Estimated by a model fitted to DFT

K on In's site next to interstitial Cr in bixbyite In2O3 (Ia-3) was studied in ML-HSE06 (remark: shallow levels aren't counted), where its energy of the +1/0 transition above the valence band top equals 2.13 eV.
Sc at a site normally held by In and an extra Cl atom between lattice sites side by side in zinc-blende InP was studied in ML-estimated HSE06, where its binding energy for Sc_In(0) + Cl_i(+1) → Sc_In–Cl_i(+1) equals 0.39 eV.